ML estimates for real and hypothetical materials (not first-principles results):

Crystal  Space group  System  Functional  Remark  Result
orthorhombic Gd<sub>3</sub>InAg<sub>4</sub>S<sub>8</sub>  #36  -  ML-r2SCAN meta-GGA  -  effective hole mass 0.94 mₑ
cubic BP(100) on cubic PbS(100)  -  -  ML-r2SCAN+rVV10  this method failed a lab check  work per unit area to separate the interface into two free surfaces 1.46 J/m2
cubic GaAs(110) with an orthorhombic Cu<sub>3</sub>Sn(001) overlayer  -  -  ML-r2SCAN+rVV10 with HSE06 band edges  this method failed a lab check  Schottky barrier to the conduction band 0.74 eV
rhombohedral zinc metatitanate (ZnTiO<sub>3</sub>)  #148  Cl-on-O substitution  ML-HSE06 hybrid DFT  further charges may be stable  (+/0) defect level above the top of the valence band 3.87 eV
trigonal Fr<sub>2</sub>Zr(PO<sub>4</sub>)<sub>2</sub>  #164  -  ML-r2SCAN meta-GGA  -  r2SCAN-BTE orientationally averaged lattice thermal conductivity at 300 K in the isotopically pure limit 1.27 W/m·K
hexagonal MgTe(10-10) with a hexagonal MoC(10-10) overlayer, lattice match 2  -  -  ML-r2SCAN+rVV10 with HSE06 band edges  this method failed a lab check  Schottky barrier to the conduction band 1.78 eV
Nb10In6C  P-31m  (10-11) surface  ML-r2SCAN meta-GGA  -  workfunction 4.03 eV
Al3Sc(111) on TaN-ended TaN(10−11) (tungsten carbide structure)  -  -  ML-r2SCAN+rVV10  this method failed a lab check  reversible work per unit area to separate the interface into two free surfaces 2.75 J/m2